Surrogate-model predictions

Crystal & Theory & Remark & Work of separation [J/m²] \\
\hline
Ce(111)–Si2N2O(010) interface & ML-r²SCAN+rVV10 & this method failed its lab check & 2.7 \\
MnAl(001) (P4/mmm)/CuTe(001) (Pmmn) junction & ML-r²SCAN+rVV10 & - & 1.45 \\